Y2ScH3O3 [Imm2] by an ML model of an optimally tuned hybrid with spin-orbit coupling -> predicted energy band gap 4.98 eV
orthorhombic Y3InS [Cmcm] by ML-r²SCAN, quasi-harmonic to first order -> average linear CTE at 300 K (r2SCAN) 11.1 ppm/°C
S54Se24Si22 glass by ML-r²SCAN+rVV10 (remark: a learned potential made the glass) -> elastic modulus 10.8 GPa
matlockite-type NdOCl, point defect H_{i}, at the allowed chemical potentials that minimize its formation energy by ML-r²SCAN with HSE06 band edges (remark: further charges may be stable) -> defect formation energy with EF halfway between the VBM and CBM 1.48 eV
Sr6YMn(AlO3)6 [P-1], (111) surface, from the bulk band edges by ML-HSE -> E_vac − E_VBM 5.07 eV
cubic Ga2Si2O7 [Fd-3m], Ga_Si + Si_Ga antisite pair, charge: 0 by ML-r²SCAN -> defect formation energy E_form of a closely spaced antisite pair 1.52 eV
In0.5Ga0.5As/In0.25Al0.75As on Hg0.5Mg0.5S(110) by ML-HSE06 + spin-orbit coupling (remark: this method failed a lab check) -> CBM of In0.25Al0.75As relative to In0.5Ga0.5As 0.73 eV
monoclinic Mg6Zr6CuN11 [Cm], (023)-oriented surface by ML-GGA-PBEsol -> work function Φ 2.65 eV